Machine-learning estimates for materials that may not exist (not first-principles results)

an ML model of a dielectric-dependent hybrid+SOC run on β-Al0.25In0.5Ga1.25O3/β-Al0.5In0.5GaO3 on β-AlGaO3(010) (remark: this method failed a lab check) finished: ΔEc (β-Al0.5In0.5GaO3 relative to β-Al0.25In0.5Ga1.25O3) = 0.21 eV